Surrogate-model predictions

Formula  Method  Remark  Interfacial work of separation [J/m2]
Pmc21 ScAlN2(010) [wurtzite (10-10)] on C2/m MgV2O6(001)  surrogate r²SCAN+rVV10  -  1.9
Sb(0001) deposited on Ta2Si(112)  surrogate r²SCAN+rVV10  this method has passed no lab check, and failed one on pairs that react  1.6
rhombohedral MgAl2Se4(0001) on a monoclinic Zn2V2O7(110) substrate  surrogate r²SCAN+rVV10  -  0.3
cubic Pd3Sn(111) on a tetragonal SnO2(101) substrate  surrogate r²SCAN+rVV10  this method failed a lab check: work of separation  1.6
full-Heusler Co2MnAl(111) on a cubic CoAl(110) substrate  surrogate r²SCAN+rVV10  -  4.2
orthorhombic ScGe2(021) on a cubic K2Se(110) substrate  surrogate r²SCAN+rVV10  this method failed a lab check: work of separation  0.6
tetragonal CoSn2(100) on a cubic Si(100) substrate  surrogate r²SCAN+rVV10  this method failed a lab check: work of separation  1.8
hexagonal ScB2(10-11) on a fcc Cu(110) substrate  surrogate r²SCAN+rVV10  -  3.1